Surrogate-model predictions

## Au (110) deposited on Cu3Sn (100)
estimated r2SCAN+rVV10 results
work of separation: 2.38 J m⁻²

## Rh (111) deposited on RuAl2 (001)
estimated r2SCAN+rVV10 results
remark: this method failed a lab check: work of separation
work of separation: 5 J m⁻²